Surrogate-model predictions

| Compound | Theory | Remark | Ideal work of separation [J/m²] |
|---|---|---|---|
| praseodymium(0001) [P63/mmc] grown on lanthanum aluminate (110) [Pm-3m] | ML-r2SCAN+rVV10 | this method failed a lab check: work of separation | 1.47 |
| strontium hydride (100) [Pnma] grown on RbHoS2(0001) [R-3m] | ML-r2SCAN+rVV10 | - | 0.19 |
| lanthanum(100) [Fm-3m] grown on barium zirconate (100) [Pm-3m] | ML-r2SCAN+rVV10 | this method failed a lab check: work of separation | 1.96 |
| tellurium(10-10) [P3121] grown on yttrium phosphate (100) [I41/amd] | ML-r2SCAN+rVV10 | - | 0.33 |
| palladium diarsenide (110) [Pa-3] grown on magnesium diboride (10-11) [P6/mmm] | ML-r2SCAN+rVV10 | - | 1.84 |
| manganese(II) fluoride (100) [P42/mnm] grown on lanthanum yttrium oxide (100) [Pnma] | ML-r2SCAN+rVV10 | - | 1.45 |
| Mo5Ge3(101) [I4/mcm] grown on Ge2ON2(100) [Cmc21] | ML-r2SCAN+rVV10 | this method failed a lab check: work of separation | 3.04 |
| Nb3Te(111) [Pm-3n] grown on Cu2SnTe3(101) [Imm2] | ML-r2SCAN+rVV10 | - | 2.75 |
| C2/c Cu6Sn5(001) on Fm-3m Ir(111) | ML-r2SCAN+rVV10 | - | 3.31 |
| CoAl(110) on WSi2(001) (molybdenum disilicide structure) | ML-r2SCAN+rVV10 | this method has passed no lab check, and failed one on pairs that react | 3.8 |
| nickel monoaluminide (110) [Pm-3m] grown on praseodymium oxysulfide (01-11) [P-3m1] | ML-r2SCAN+rVV10 | this method failed a lab check: work of separation | 0.99 |
| thorium diselenide (100) [Pnma] grown on beryllium oxide (11-20) [P63mc] | ML-r2SCAN+rVV10 | - | 0.3 |
| In(101) on Y2Si2O7(110) (thortveitite structure) | ML-r2SCAN+rVV10 | this method failed a lab check: a work of adhesion's change between two substrates | 0.53 |
| zinc thiogallate (100) [I-4] grown on copper(I) chloride (100) [F-43m] | ML-r2SCAN+rVV10 | - | 1.06 |
| yttrium disilicide (001) [I41/amd] grown on holmium(10-10) [P63/mmc] | ML-r2SCAN+rVV10 | - | 2.96 |
| Fm-3m Ir2P(110) on I-42d CuBSe2(101) | ML-r2SCAN+rVV10 | this method failed a lab check: work of separation | 1.98 |